Please note that all values here are machine-learned estimates of the indicated method's results, not actual calculations or measurements. Some random noise has been added.

Method: ML-predicted HSE06; property: pair dissociation energy (energy needed to split the neutral pair into isolated neutral defects); structure: In at a site normally held by Zn paired with the Pt_i defect at nearest-neighbour distance in ZnO (P63mc); value: 0.73 eV.
For the Cr_i defect paired with Sc at a site normally held by Ga at nearest-neighbour distance in wurtzite GaN, the ML-predicted HSE06 pair binding strength (energy by which the neutral pair lies below its separate neutral constituents) is 1.0 eV.
For the pair dissociation energy (energy needed to split the neutral pair into isolated neutral defects) of Bi on the O sublattice adjacent to a single Sb atom replacing Ti in rutile TiO2, ML-predicted HSE06 yields about 3.45 eV.
Property: pair stabilization energy (energy saved by combining two neutral defects into a neutral complex); system: rhombohedral LaAlO3 with a single Cu atom replacing La sitting right next to the La vacancy; ML-predicted HSE06 value: -0.4 eV.
The ML-predicted HSE06 functional places the binding energy (drop in energy from two distant neutral defects to one neutral pair) for the As-on-O substitution and Pd on the Sn sublattice side by side in litharge-type SnO at 1.3 eV.
Our ML-predicted HSE06 estimate of the neutral binding energy (referenced to the two isolated neutral defects, positive if pairing is favoured) for Ca at a site normally held by Ga directly beside Sr on the In sublattice in crystalline InGaZnO4, with Ga and Zn ordered in rows is -0.2 eV.
Applied to a vacant Zn site and the Ba_Zn substitutional defect in adjacent positions in the zinc-blende ZnSe lattice, ML-predicted HSE06 gives the pair binding strength (energy by which the neutral pair lies below its separate neutral constituents) as about 1.6 eV.
For the first-neighbour pair formed by one Li atom in place of a host Ti atom and In occupying one Ti site in TiO2 (P42/mnm), the neutral-pair binding energy expected from ML-predicted HSE06 is about -0.48 eV.
With ML-predicted HSE06, the defect-pair binding energy for F on the O sublattice next to an extra Mn atom between lattice sites in α-Al2O3 (remark: all defects neutral) is about -0.85 eV.
Checked the ML-predicted HSE06 defect-pair binding energy for rock-salt MgO containing a single H interstitial and a single Se atom replacing O as nearest neighbours (remark: all defects neutral) and got 1.0 eV.
For a system consisting of interstitial O as a nearest neighbour of substitutional Ti in C, the ML-predicted HSE06 complex binding energy (sum of the two neutral formation energies minus that of the neutral pair) is about 3.1 eV.
As for interstitial Cl next to S at a site normally held by C in 3C-SiC, the pair dissociation energy (energy needed to split the neutral pair into isolated neutral defects) with ML-predicted HSE06 comes out at about 1.53 eV.
ML-predicted HSE06 predicts the binding energy (cost of moving the two defects far apart, all species neutral) for a defect pair in ZnSe with the O_i defect next to a single Sb atom replacing Se to be 1.34 eV.
The ML-predicted HSE06 data give the pair dissociation energy (energy needed to split the neutral pair into isolated neutral defects) for the Ti monovacancy with one Ge atom in place of a host Ti atom as its nearest neighbour in anatase TiO2 as about -0.35 eV.
The short answer is that the ML-predicted HSE06 defect binding energy (pair and separate parts all uncharged, positive means bound) for a pair of adjacent defects in quartz-type GeO2 comprising interstitial Li and a single Sb atom replacing O is 2.24 eV.
